# Estimates from a network trained on simulations for possibly hypothetical materials

crystal & symmetry & case & method & remark & result \\
\hline
junction between Al₀.₈₁₂₅Ga₀.₁₈₇₅P and In₀.₂₅Ga₀.₇₅As₀.₅P₀.₅ grown on AlP₀.₈₇₅Sb₀.₁₂₅(110) & - & - & ML-HSE06+SOC & this method failed a lab check & Ev(first layer) - Ev(second layer) -0.85 eV \\
rhombohedral MnLa₂SrO₆ & R32, no. 155 & - & ML-r2SCAN+U & - & predicted energy band gap 2.81 eV \\
Ti5B6 & I41/amd & - & ML-DFT-r2SCAN & - & predicted energy band gap 0.00 eV \\
orthorhombic NbScB₂ & Pmmn, no. 59 & (010) surface plane & ML-DFT-r2SCAN & - & WF 3.20 eV \\
orthorhombic RuGa₂CsO₆ & Cmcm, no. 63 & (010) surface plane, from the bulk band edges & ML-DFT-r2SCAN & - & E_vac − E_VBM 3.50 eV \\
ZrRu₂ deposited on c-BN(110) & - & - & ML-DFT-r2SCAN & - & interfacial energy 3.29 J/m2 \\
junction between In₀.₅Ga₀.₅P and In₀.₁₈₇₅Al₀.₇₅Ga₀.₀₆₂₅As₀.₄₃₇₅Sb₀.₅₆₂₅ grown on In₀.₆₂₅Al₀.₃₇₅As(001) & - & - & ML-HSE06+SOC & this method failed a lab check & Ec(second layer) - Ec(first layer) 0.61 eV \\
GaAs0.3125Sb0.6875/AlAs on AlP(001) & - & - & ML-HSE06+SOC & this method failed a lab check & Ec(second layer) - Ec(first layer) -0.18 eV \\